Surrogate-model predictions

| Formula | Symmetry | Case | Functional | Remark | Result |
|---|---|---|---|---|---|
| m-ZrO2 | - | Zn substituting for Zr paired with an O vacancy | ML-estimated HSE06 | - | pair binding energy at total charge +2 1.17 eV |
| silicon | - | complex of nitrogen on the silicon site and a manganese interstitial | ML-estimated HSE06 | - | neutral-state association energy 2.29 eV |
| β-Ga2O3 | C2/m | Ba on Ga's site next to Te on O's site | ML-estimated HSE06 | shallow levels aren't counted | thermodynamic charge transition level (+3/+1) from the valence band 1.63 eV |
| wurtzite AlN | - | nearest-neighbour pair of substitutional Y on the Al site and an interstitial O atom | ML-predicted HSE06 | shallow levels aren't counted | E_C − ε(+1/0) 5.13 eV |
| wurtzite ZnO | - | interstitial F next to interstitial Na | ML-estimated HSE06 | shallow levels aren't counted | transition level above valence band (+1/0) 0.18 eV |
| HfSiO4 | I41/amd | F on the O sublattice paired with one Lu atom in place of a host Si atom at nearest-neighbour distance | ML-HSE06 | - | energy gain upon F_O(+1) + Lu_Si(-1) → F_O–Lu_Si(0) 1.25 eV |
| 2H-WS2 | - | C occupying one S site with C on the S sublattice as its nearest neighbour | ML-estimated HSE06 | shallow levels aren't counted | -1/-2 charge-state transition energy above the VBM 1.25 eV |
| monoclinic HfO2 | - | I substituting for O paired with Lu substituting for Hf | ML-estimated HSE06 | - | stabilization energy of the pair in I_O(+1) + Lu_Hf(-1) → I_O–Lu_Hf(0) 0.57 eV |
| 3C-SiC | F-43m | vacancy left by a missing Si atom paired with a single Ni atom replacing Si at nearest-neighbour distance | estimated HSE06 | shallow levels aren't counted | thermodynamic -1/-2 level above the valence band 1.82 eV |
| zinc-blende GaAs | F-43m | complex of substitutional Si on the As sublattice and a F atom at an interstitial site | estimated HSE06 | - | charge-conserving binding energy for Si_As(-1) + F_i(-1) → Si_As–F_i(-2) -0.26 eV |
| In2O3 | - | interstitially diffusing W, q = +4, bixbyite | surrogate r2SCAN | - | migration barrier 1.75 eV |
| diamond-cubic Ge | Fd-3m | complex of P replacing a Ge atom and S on the Ge site | ML-HSE06 | shallow levels aren't counted | +1/-1 thermodynamic level (from VBM) 0.74 eV |
| zinc-blende GaP | F-43m | O on P's site next to interstitial Co | estimated HSE06 | - | binding energy of the neutral pair 1.71 eV |
| bulk hexagonal BN | - | O atom occupying a N site next to W on the B site | ML-estimated HSE06 | shallow levels aren't counted | location of ε(+2/+1) above the valence band edge 1.97 eV |
| hexagonal GaN | - | Cl_N-N_i complex | ML-predicted HSE06 | shallow levels aren't counted | depth of the +3/+1 level below the CBM 2.94 eV |
| β-Si3N4 | - | K_i defect adjacent to O occupying one N site | ML-HSE06 | - | binding energy with pair and constituents neutral 3.16 eV |